Estimated by a model fitted to DFT

Formula; Symmetry; Case; Functional; Remark; Result
ZB GaAs; -; Cu on Ga's site next to Sr on Ga's site; surrogate HSE06; shallow levels aren't counted; thermodynamic -2/-3 level above the valence band 0.93 eV
zinc-blende CdTe; F-43m; C_i defect paired with substitutional In on the Cd site at nearest-neighbour distance; ML-HSE06; shallow levels aren't counted; position of the +3/+1 level above the VBM 0.09 eV
3C-SiC; F-43m; F atom at an interstitial site beside a Cl_C substitution; ML-HSE06; -; neutral complex dissociation energy 3.52 eV
α-quartz GeO2; -; substitutional Zr on the Ge sublattice paired with an extra, interstitial N atom; surrogate HSE06; -; binding energy (attraction positive) for Zr_Ge(0) + N_i(+1) → Zr_Ge–N_i(+1) 0.53 eV
cubic diamond (C); -; S in place of one C atom paired with interstitial N; ML-estimated HSE06; -; complex binding energy, S_C(+1) + N_i(-1) → S_C–N_i(0) 3.22 eV
wurtzite GaN; -; As_N-Ti_Ga complex; ML-predicted HSE06; -; neutral binding energy 0.29 eV
rutile TiO2; P42/mnm; substitutional Re on the Ti site next to the O vacancy; surrogate HSE06; -; complex binding energy, Re_Ti(-1) + v_O(0) → Re_Ti–v_O(-1) 0.54 eV
diamond cubic Si; Fd-3m; interstitial O next to interstitial vanadium (V, which isn't a vacancy); ML-predicted HSE06; -; binding energy Eb (neutral defects, positive means attraction) 0.66 eV
c-BN; -; Li interstitial and the S_N substitutional defect side by side; ML-HSE06; shallow levels aren't counted; ε(+2/0) referenced to the valence band edge 4.26 eV
zinc-blende ZnSe; -; F substituting for Se next to an O atom at an interstitial site; ML-predicted HSE06; shallow levels aren't counted; transition level above valence band (+1/-1) 2.21 eV
Hf0.5Zr0.5O2 in hafnia's polar orthorhombic form, with Hf and Zr in alternate (001) planes; -; Fe in interstitial configuration, q = +2; ML-predicted r2SCAN; -; migration energy 2.33 eV
β-Ga2O3; C2/m; Mn in place of one Ga atom next to interstitial Fe; estimated HSE06; shallow levels aren't counted; +3/+2 charge-state transition energy above the VBM 0.77 eV
ZB InP; -; F on P's site next to O on P's site; surrogate HSE06; shallow levels aren't counted; ε(+1/0) referenced to the valence band edge 1.18 eV
SiGe, ordered as zinc blende (the real alloy is random); -; Pt at a Si site next to a N_i interstitial; ML-predicted HSE06; -; energy released by the reaction Pt_Si(0) + N_i(-1) → Pt_Si–N_i(-1) 0.83 eV
Ge; -; -2 state of Ta substituting Ge and migrating via a Ge vacancy, diamond-cubic; surrogate r2SCAN; -; long-range migration barrier 1.54 eV
tetragonal SrTiO3; I4/mcm; first-neighbour pair formed by C at a site normally held by Ti and one Be atom in place of a host Ti atom; ML-HSE06; shallow levels aren't counted; 0/-2 level relative to the VBM 0.98 eV
monoclinic HfO2; P21/c; O_i defect and Cd substituting for Hf on neighbouring sites; ML-HSE06; shallow levels aren't counted; location of ε(-1/-2) above the valence band edge 1.66 eV
zinc-blende GaSb; -; manganese atom at an interstitial site beside substitutional hafnium on the gallium sublattice; surrogate HSE06; -; binding energy (positive if they attract) (Hf_Ga(+1) + Mn_i(0) → Hf_Ga–Mn_i(+1)) 0.22 eV
Cu2O; Pn-3m; B_Cu substitution next to Hf replacing a Cu atom; ML-predicted HSE06; -; association energy for B_Cu(0) + Hf_Cu(+1) → B_Cu–Hf_Cu(+1) 0.42 eV
zincite (ZnO); -; Ti_Zn-Ti_Zn pair; ML-predicted HSE06; -; binding energy (positive if they attract) (Ti_Zn(+1) + Ti_Zn(+2) → Ti_Zn–Ti_Zn(+3)) -0.81 eV
zinc-blende GaP; F-43m; Ni at an interstitial site directly beside one In atom in place of a host Ga atom; estimated HSE06; shallow levels aren't counted; transition level above valence band (+1/0) 0.54 eV
monoclinic ZrO2; -; F_O-Fe_Zr pair; ML-estimated HSE06; -; binding energy (positive if they attract) (Fermi level at the conduction band's bottom) 0.61 eV
bixbyite In2O3; Ia-3; Ca on In's site next to Zn on In's site; ML-predicted HSE06; -; binding energy when E_F lies at mid-gap -0.09 eV
cubic Y2O3; -; first-neighbour pair formed by a single Na atom replacing Y and a single Si atom replacing Y; ML-predicted HSE06; shallow levels aren't counted; thermodynamic 0/-1 level above the valence band 1.26 eV
rutile SnO2; -; C on O's site next to Mg on Sn's site; surrogate HSE06; shallow levels aren't counted; ε(+2/0) above the valence band maximum 2.5 eV
orthorhombic Si2N2O; -; nearest-neighbor pair of selenium substituting for oxygen and a Ba_Si substitution; ML-estimated HSE06; -; energy gain upon Ba_Si(-2) + Se_O(0) → Ba_Si–Se_O(-2) 0.65 eV
zinc-blende AlAs; -; Re at a site normally held by Al next to Ag on the Al sublattice; ML-HSE06; shallow levels aren't counted; ε(0/-1) measured down from the conduction band edge 0.9 eV
alpha-Al2O3; R-3c; nearest-neighbor pair of a missing Al atom and a K_Al substitution; ML-HSE06; shallow levels aren't counted; thermodynamic charge transition level (+2/+1) from the valence band 0.46 eV
wurtzite AlN; P63mc; vacancy of Al next to interstitial K; estimated HSE06; shallow levels aren't counted; transition level above valence band (0/-1) 1.85 eV
α-SnO; P4/nmm; Mg on the Sn sublattice and a single F atom replacing O side by side; estimated HSE06; -; binding energy of the complex formed via F_O(+1) + Mg_Sn(0) → F_O–Mg_Sn(+1) 0.22 eV
hexagonal La2O3; -; Be_La substitutional defect as a nearest neighbour of an empty La lattice site; ML-estimated HSE06; shallow levels aren't counted; -2/-4 level relative to the VBM 1.82 eV
beta-Si3N4; -; Fe occupying one Si site in the first coordination shell of a single Mg atom replacing Si; ML-HSE06; -; complex binding energy for total charge -4 -1.99 eV